Estimated by a model fitted to DFT

Formula; Theory; Remark; Work of separation [J/m²]
LuMg(100) (Pm-3m)/Ca(111) (Fm-3m) interface; ML-predicted r2SCAN+rVV10; -; 1.61
Co2MnGa(110) (Fm-3m)/TiSi2(001) (Fddd) interface; ML-predicted r2SCAN+rVV10; -; 4.06
Li(110)/TaB(111) (CrB structure) stack; ML-predicted r2SCAN+rVV10; this method has passed no lab check, and failed one on pairs that react; 2.28
P6/mmm HfB2(10-11) on P-4m2 CdZnTe2(112) [zincblende (110)]; ML-predicted r2SCAN+rVV10; this method failed a lab check: work of separation; 1.33
Fm-3m DyH2(111) on R-3m RbSmS2(0001); ML-predicted r2SCAN+rVV10; this method failed a lab check: work of separation; 0.1
Lu(10-10) (P63/mmc)/HfB2(0001) (P6/mmm) interface; ML-predicted r2SCAN+rVV10; -; 5.55
Hf5Al3N(10-10) (P63/mcm)/LaLuO3(100) (Pnma) interface; ML-predicted r2SCAN+rVV10; this method failed a lab check: work of separation; 2.03
Im-3m Li(110) on Fm-3m ScSe(100); ML-predicted r2SCAN+rVV10; -; 0.84
R-3m Bi(01-12) on Fm-3m LiI(110); ML-predicted r2SCAN+rVV10; this method failed a lab check: work of separation; 0.2
La(110) (Fm-3m)/CdTe(110) (F-43m) interface; ML-predicted r2SCAN+rVV10; this method failed a lab check: work of separation; 2
PtAl(110) (P213)/NbAs2(001) (C2/m) interface; ML-predicted r2SCAN+rVV10; -; 3.06
Im-3m V(110) on Pnma HfSi(001); ML-predicted r2SCAN+rVV10; -; 3.66